Machine-learning estimates, not calculations

Within estimated r²SCAN+rVV10, Pm-3m ThRh3(110) on Cmce CoGe2(110) is found to have a separation work of 4.2 J/m2.
P63/mcm Zr5Al3C(10-10) on Fm-3m CsF(100) was studied in estimated r²SCAN+rVV10 (remark: this method failed a lab check: work of separation), where its separation work equals 0.7 J/m2.